Surrogate-model predictions

{"formula": "ferroelectric orthorhombic HfO2", "case": "interstitial Cr adjacent to the Sc-on-Hf substitution", "xc": "ML-predicted HSE06", "remark": "shallow levels aren't counted", "depth of the -3/-4 level below the CBM [eV]": 0.03}
{"formula": "bixbyite Y2O3", "case": "Ga substituting for Y paired with a W atom occupying an Y site", "xc": "surrogate HSE06", "remark": "shallow levels aren't counted", "transition level below conduction band (+1/0) [eV]": 1.22}
{"formula": "bixbyite In2O3", "case": "Mo on In's site next to Sc on In's site", "xc": "surrogate HSE06", "remark": "shallow levels aren't counted", "E_C − ε(+2/+1) [eV]": 0.21}
{"formula": "bulk hexagonal BN", "case": "O on N's site next to Ti on B's site", "xc": "ML-estimated HSE06", "remark": "shallow levels aren't counted", "0/-1 thermodynamic level below the CBM [eV]": 0.22}
{"formula": "corundum (Al2O3)", "case": "complex of Sn on the Al site and a Zr atom occupying an Al site", "xc": "ML-HSE06", "remark": "shallow levels aren't counted", "energy of the -1/-2 transition below the conduction band bottom [eV]": 0.65}
{"formula": "4H-SiC", "case": "Cr at an interstitial site in the first coordination shell of an extra Li atom between lattice sites", "xc": "estimated HSE06", "remark": "shallow levels aren't counted", "+3/+2 level below the conduction band minimum [eV]": 2.67}
{"formula": "zinc-blende GaAs", "case": "Al_Ga-K_Ga pair", "xc": "surrogate HSE06", "remark": "shallow levels aren't counted", "transition level below conduction band (-1/-2) [eV]": 0.77}
{"formula": "In0.5Ga0.5As, with In and Ga in alternate (001) planes (the real alloy is mostly random)", "case": "Y on Ga's site next to a vacancy of In", "xc": "surrogate HSE06", "remark": "shallow levels aren't counted", "0/-1 level below the conduction band minimum [eV]": 0.43}
{"formula": "wurtzite BeO", "case": "Mo-on-Be substitution adjacent to Nb at a site normally held by Be", "xc": "surrogate HSE06", "remark": "shallow levels aren't counted", "+2/+1 level below the conduction band minimum [eV]": 5.11}
{"formula": "SiGe, ordered as zinc blende (the real alloy is random)", "case": "O_i interstitial beside an O_Si substitution", "xc": "estimated HSE06", "remark": "shallow levels aren't counted", "transition level below conduction band (0/-1) [eV]": 0.11}
{"formula": "quartz (SiO2)", "sg": "P3221", "case": "extra, interstitial N atom beside B on the Si site", "xc": "ML-HSE06", "remark": "shallow levels aren't counted", "distance of the 0/-1 level below the conduction band [eV]": 2.99}
{"formula": "tetragonal SrTiO3", "case": "nearest-neighbor pair of a vacant Sr site and Cd substituting for Sr", "xc": "estimated HSE06", "remark": "shallow levels aren't counted", "transition level below conduction band (+1/0) [eV]": 2.92}